Values estimated by a neural network for real and hypothetical materials.

compound, theory, remark, conduction band offset (second layer relative to the first layer) [eV]
junction between SiGe (Ge content 87.5%) and SiGe (Ge content 68.75%) grown on GaAs(110), ML-HSE06 with spin–orbit coupling, this method failed a lab check, 0.0
junction between GaAsSb (Sb content 12.5%) and AlGaAs (Al content 62.5%) grown on InP(001), ML-HSE06 with spin–orbit coupling, this method failed a lab check, 0.5
junction between AlPSb (Sb content 56.25%) and AlAsSb (Sb content 75%) grown on GaAs(001), ML-HSE06 with spin–orbit coupling, this method failed a lab check, 0.0
junction between HgMgS (Hg content 31.25%) and GaAs grown on GaAs(001), ML-HSE06 with spin–orbit coupling, this method failed a lab check, 0.3
junction between InSb and AlGaSb (Al content 43.75%) grown on GaSb(110), ML-HSE06 with spin–orbit coupling, this method failed a lab check, 0.5
junction between In0.0625Al0.9375As0.4375P0.5625 and In0.875Al0.125As0.4375P0.5625 grown on InP(110), ML-HSE06 with spin–orbit coupling, this method failed a lab check, -0.2
junction between In0.25Ga0.75As0.3125Sb0.6875 and InGaP (In content 31.25%) grown on AlP0.3125Sb0.6875(001), ML-HSE06 with spin–orbit coupling, this method failed a lab check, 0.0
In0.4375Ga0.5625As0.9375Sb0.0625/In0.75Al0.25As on GaAs(110), ML-HSE06 with spin–orbit coupling, this method failed a lab check, 0.1
Al0.5Ga0.5N/In0.1875Al0.75Ga0.0625N on AlN(0001), ML-HSE06 with spin–orbit coupling, this method failed a lab check, -0.4
junction between MgSTe (Te content 12.5%) and SiSn (Sn content 3.125%) grown on CdS(110), ML-HSE06 with spin–orbit coupling, this method failed a lab check, -0.8
junction between InAlAs (In content 93.75%) and ZnCdTe (Zn content 93.75%) grown on InAs(001), ML-HSE06 with spin–orbit coupling, this method failed a lab check, 1.4
junction between InGaAs (In content 25%) and InAlSb (In content 6.25%) grown on InAs0.8125Sb0.1875(001), ML-HSE06 with spin–orbit coupling, this method failed a lab check, 1.4